# Predictions of a model fitted to DFT for materials that may not exist (not calculations)

formula & theory & remark & work of separation [J m-2] \\
\hline
MgSe$_2$(110) [Pa$\bar{3}$] covered by CsPbBr$_3$(110) [Pm$\bar{3}$m], lattice match 2 & ML-r2SCAN+rVV10 & this method failed a lab check & 0.6 \\